AgAlTeS (010) surface [Cc] | ML-r2SCAN | ionization potential 5.80 eV
ScZr2NbO8 (21-1) surface [P-1] | ML-r2SCAN | ionization potential 7.22 eV
Mg5Al2Se8 (110) surface [I-4m2] | ML-r2SCAN+rVV10 | ionization potential 6.16 eV
La2YBiTe3O15 (12-1) surface [P1] | ML-r2SCAN | ionization potential 6.45 eV
Y6BeI12 [Pm], (110) surface | ML-r2SCAN | ionization potential 4.06 eV
MoY2O6 [P2/c], (201) surface | ML-r2SCAN+U+rVV10 | ionization potential 6.64 eV
CsYSiO4 (130) surface [P21/m] | ML-r2SCAN | ionization potential 4.95 eV
Zn3SrTa2O9 (10-14) surface [P63/m] | ML-r2SCAN | ionization potential 6.51 eV
Cs2Ga2As2O7 (121) surface [Imm2] | ML-r2SCAN | ionization potential 4.57 eV
Cu2HgSiS4 [Pc], (010) surface | ML-r2SCAN+rVV10 | ionization potential 5.34 eV
SrGeTeO6 (0001) surface [P312] | ML-PBEsol | ionization potential 4.46 eV
AgBi2TaO4(WO3)2 (110) surface [P-1] | ML-r2SCAN | ionization potential 4.40 eV